According to ML-r2SCAN, Be$_{3}$InGa$_{2}$AgSe$_{8}$ in No. 15 has a mean linear thermal expansion at 300 K of 8.6 ppm/K. According to ML-r2SCAN, Sc6CuN4 in I4/mmm has a bulk modulus of 149 GPa. At the ML-r2SCAN level, Bi$_{4}$P$_{2}$O$_{11}$ in No. 2 shows a static dielectric constant of 36.8. At the ML-r2SCAN+rVV10 level, W(110) on CaCO3(10−14) (calcite structure) (remark: this method failed a lab check) shows a work of separation of 0.85 J/m².